## ordered AlAs0.5P0.5 (I-42d), (001) facet
ML-DFT-r2SCAN results
predicted gap at face: 1.39 eV

## Hf3GeO8 (P1), (10-2) facet
ML-DFT-r2SCAN results
predicted gap at face: 4.18 eV

## Zn2TeS (I-42d), (110) surface
ML-r2SCAN+rVV10 results
predicted gap at face: 2.04 eV

## Be30Zn5Ge3O41 (P-31m), (0001) facet
ML-DFT-r2SCAN results
predicted gap at face: 4.18 eV